LaSi2 in contact with AlGaN2(10-10) was studied in ML-r²SCAN with HSE06 band edges (remark: this method failed a lab check), where its n-type Schottky barrier equals 1.54 eV.
Within ML-r²SCAN with HSE06 band edges, Y5Si3 in contact with 6H-SiC(000-1) (remark: this method failed a lab check) is found to have an n-type Schottky barrier of 1.73 eV.
Within ML-r²SCAN with HSE06 band edges, HfGa2 in contact with 4H-SiC(0001) (remark: this method failed a lab check) is found to have an n-type Schottky barrier of 1.08 eV.
V2Ga5 on Si(001), with segregated As was studied in ML-r²SCAN with HSE06 band edges (remark: this method failed a lab check), where its n-type Schottky barrier equals 0.43 eV.